Estimated by a model fitted to DFT

- germanium, +2 state of Cr in interstitial configuration: estimated r2SCAN migration barrier 0.63 eV
- BeO (space group P63mc), +3 state of mobile interstitial As, wurtzite: ML-estimated HSE06 activation energy for migration 2.34 eV
- TiC (space group Fm-3m), Br migration by the vacancy mechanism, rock-salt, on Ti's site, paired with a vacancy of Ti: surrogate r2SCAN migration barrier 5.06 eV
- Cu (space group Fm-3m), H substituting Cu and migrating via a Cu vacancy, fcc: surrogate r2SCAN activation energy for migration 0.58 eV
- YOF (space group R-3m), Si interstitial, q = -2, rhombohedral: estimated r2SCAN hopping barrier for long-range diffusion 1.68 eV
- monoclinic ZrO2, interstitial Co with charge +3: ML-r2SCAN migration barrier 3.52 eV
- AlN, He on interstitial sites in the +2 charge state, wurtzite: surrogate r2SCAN migration barrier 1.91 eV
- fcc Ni, O(Ni) diffusing via V(Ni): surrogate r2SCAN migration barrier 1.04 eV
- ZnO, 0 state of vacancy-mediated Ni_Zn (V_Zn partner), wurtzite: surrogate r2SCAN migration barrier 1.22 eV
- GeO2 (space group P42/mnm), vacancy-assisted In on Ge sites (with V_Ge) carrying total charge -5, rutile: ML-predicted r2SCAN migration barrier 2.55 eV
- GaN (space group P63mc), Cu_Ga with a neighbouring V_Ga in the -5 charge state, wurtzite: ML-predicted HSE06 migration barrier 2.1 eV
- Al2O3 (space group C2/m), Ta_Al bound to a nearest-neighbour Al vacancy, q = -1, θ-phase: ML-r2SCAN kinetic barrier to long-range diffusion 2.86 eV
- HfO2 (space group P21/c), Cu_Hf with a neighbouring V_Hf in the -6 charge state, monoclinic: ML-estimated r2SCAN kinetic barrier to long-range diffusion 2.58 eV
- Sc2O3 (space group Ia-3), +3 state of interstitial Co atoms, bixbyite: ML-predicted HSE06 diffusion barrier 1.95 eV
- SnO (space group P4/nmm), In on interstitial sites [+1], tetragonal: surrogate r2SCAN kinetic barrier to long-range diffusion 0.65 eV
- silicon, vacancy-mediated Se_Si (V_Si partner) [+2]: estimated r2SCAN migration energy 1.57 eV
- SiC (space group P63mc), N on interstitial sites in the -2 charge state, 4H: ML-predicted HSE06 migration barrier 2.37 eV
- diamond, vacancy-assisted Nb on C sites (with V_C) [0]: estimated r2SCAN activation energy for migration 7.85 eV
- ZrSiO4, interstitial Br atoms in the -1 charge state, zircon-type: surrogate r2SCAN kinetic barrier to long-range diffusion 0.18 eV
- ZnSe, Si atom at an interstitial site with charge -2, zinc-blende: surrogate r2SCAN rate-limiting migration barrier 0.9 eV
- HfSiO4 (space group I41/amd), migration of interstitial antimony, zircon-type, charge +1: estimated r2SCAN activation energy for migration 0.6 eV
- MgO (space group Fm-3m), Pt migration by the interstitial mechanism, rock-salt, charge +1: ML-HSE06 activation energy for migration 0.69 eV
- orthorhombic Si2N2O, As in interstitial configuration with charge +3: surrogate r2SCAN long-range migration barrier 1.03 eV
- Ag (space group Fm-3m), Cu on Ag moving with a neighbouring V_Ag, fcc: surrogate r2SCAN kinetic barrier to long-range diffusion 0.63 eV
- SnO2, mobile interstitial Mo, q = +6, rutile: surrogate r2SCAN migration energy 1.31 eV
- ZnTe (space group F-43m), interstitial titanium diffusion, zinc-blende, charge 0: ML-predicted HSE06 migration barrier 1.15 eV
- CaF₂ (calcium fluoride) (space group Fm-3m), vanadium interstitial migration, fluorite-type, q = +2: ML-r2SCAN migration barrier 2.4 eV
- Ga2O3, Ni interstitial in the +3 charge state, β-phase: ML-HSE06 energy barrier for diffusion (excluding formation) 0.53 eV
- GaSb (space group F-43m), interstitially diffusing Ni carrying total charge +2, zinc-blende: ML-estimated r2SCAN long-range migration barrier 0.62 eV
- Ti (space group P63/mmc), Be hopping via vacancies, hcp, on Ti's site, paired with a vacancy of Ti: ML-predicted r2SCAN kinetic barrier to long-range diffusion 0.88 eV
- BAs, Si on interstitial sites, q = 0, zinc-blende: surrogate HSE06 migration barrier 1.19 eV
- CdTe, vacancy-assisted Cu on Cd sites (with V_Cd), q = -2, zinc-blende: estimated r2SCAN migration barrier 1.4 eV